S68Ga15Se12Si5 glass | ML-r²SCAN+D3 (remark: a learned potential made the glass) | predicted bandgap energy with band tails omitted 1.67 eV
Se40Ge37Te23 glass | ML-r²SCAN+rVV10 (remark: a learned potential made the glass) | formation energy per atom (E_form) -0.09 eV/atom
amorphous SiO2/HfO2 stack with an oxide layer whose cations are 50% europium and 50% sodium | ML-r²SCAN (remark: a learned potential made the glass; this method failed a lab check; the HfO2 is largely crystalline) | change in threshold voltage -1.084 V
Hf0.71Ti0.19Te0.1O2 glass | ML-r²SCAN (remark: a learned potential made the glass) | εs 20.1